At the ML-r²SCAN+rVV10 with HSE06 band edges level, cubic Bi4Ge3O12(110) contacted by cubic Pt(111) (remark: this method failed a lab check) shows an n-type Schottky barrier of 2.49 eV.

At the ML-DFT-r2SCAN level, the amorphous HfSiO4–crystalline HfC interface, interfacial oxygen 4.5 nm⁻² (remark: a learned potential made the glass; this method failed a lab check) shows an EWF of 3.86 eV.

At the ML-DFT-r2SCAN level, tetragonal Pd4CaAs2 (P4_2/mnm) shows a ħω_p of 3.69 eV.

According to ML-r²SCAN+rVV10, trigonal BeOsGe (P3_112) has an effective hole mass of 0.49 m₀.

According to ML-HSE06 on a learned potential's paths, S vacancy hopping in monoclinic Pt2SrS4 (P2_1/m) (ion charge: -2, path: the easiest) has a migration energy ΔEm of 1.05 eV.

According to ML-r²SCAN+U+rVV10, C2H8FN4O4P (Cc) has an effective hole mass of 13.4 m₀.

At the ML-DFT-r2SCAN level, the amorphous Al2O3–largely disordered PbPd interface (remark: a learned potential made the glass; this method failed a lab check) shows an EWF of 4.22 eV.

According to ML-DFT-r2SCAN, tetragonal Cd2Ca3SrO6 (P-42_1m) has a predicted energy gap of 2.10 eV.

At the ML-HSE06+SOC level, In0.5Al0.0625Ga0.4375As/Al0.9375In0.0625As, pseudomorphic on In0.25Al0.75Sb(001) (remark: this method failed a lab check) shows a ΔEv (first layer relative to the second layer) of 0.27 eV.

According to ML-DFT-HSE06, a Te-site vacancy in monoclinic silicon ditelluride (SiTe2) (P2_1/c) (remark: further charges may be stable) has a (0/-) CTL above the VBM of 1.54 eV.

According to an ML model of a dielectric-dependent hybrid+SOC, LaSc0.25Ga0.75O3/Na0.5K0.5NbO3, pseudomorphic on K0.5Ag0.5TaO3(001) (remark: this method failed a lab check) has a ΔEc (second layer relative to the first layer) of -3.33 eV.

At the ML-DFT-r2SCAN level, Mg2TiBeNi4B3 (P6222) shows an E_form of -0.37 eV/atom.

At the ML-r²SCAN+rVV10 level, amorphous Hf65La35 oxynitride with 10% N (remark: a learned potential made the glass) shows a volumetric mass density of 8.26 g/cm³.

According to an ML model of the study of a defect (r²SCAN, against HSE06's band edges, with one trapped carrier's self-interaction removed), H in an interstitial position in orthorhombic TiGa2Li2GeO8 (P2_12_12_1) (remark: further charges may be stable) has a defect formation energy for a midgap Fermi level, minimized over the allowed atomic chemical potentials of 0.21 eV.

According to ML-DFT-r2SCAN, a (01-13)-oriented surface of trigonal Zr2CaN3 (P-3m1) has a work function φ of 2.19 eV.

At the ML-r²SCAN+rVV10 with HSE06 band edges level, Mn on Ag's site in BaYAgTe3 (Cmcm) (remark: further charges may be stable) shows a (+/0) CTL above the VBM of 1.04 eV.